Estimated by a model fitted to DFT

ML-predicted r2SCAN+rVV10 gives the P2₁/c MoO₂ (101̄)/I4/mmm ZrH₂ (101) interface a work of separation of 2.97 J m⁻². ML-predicted r2SCAN+rVV10 gives Fm-3m Cu(110) on I4/mmm In(101) a work of separation of 2.24 J m⁻². ML-predicted r2SCAN+rVV10 gives the Pm3̄m YbIn (111)/R3̄ La₄Ti₃O₁₂ (0001) interface (remark: this method failed a lab check: work of separation) a work of separation of 1.81 J m⁻². ML-predicted r2SCAN+rVV10 gives the P6̄m2 LiPd (101̄0)/Pnma CaZrO₃ (001) interface (remark: this method failed a lab check: work of separation) a work of separation of 1.37 J m⁻².